These calculated values have been blurred a little, so none is exact

When Zn substituting for Ga and the C-on-N substitution on neighbouring sites in wurtzite GaN is calculated with approximate HSE06, the Fermi-level-dependent binding energy at the conduction band's bottom is -0.9 eV. When the La_Hf-Ta_Hf complex in HfO2 [Pca21] is calculated with approximate HSE06, the reaction energy gain for La_Hf(-1) + Ta_Hf(+1) → La_Hf–Ta_Hf(0) is 0.42 eV. We ran approximate HSE06 on the 1NN complex of the Si_C substitutional defect with C substituting for Si in 4H-SiC and found that its binding energy of the 0 complex is 2.36 eV. When a nearest-neighbor pair of a H interstitial and C substituting for O in α-Al2O3 [R-3c] is calculated with approximate HSE06, the association energy for C_O(-1) + H_i(+1) → C_O–H_i(0) is 2.53 eV. We ran approximate HSE06 on a nearest-neighbor pair of Si substituting for Zr and substitutional Si on the Zr sublattice in monoclinic ZrO2 and found that its binding energy of the 0 complex is 0.63 eV. We ran approximate HSE06 on mobile interstitial Ga carrying total charge +3 in AlN [P63mc] (wurtzite) and found that its migration barrier (within the (0 0 1) plane) is 1.84 eV.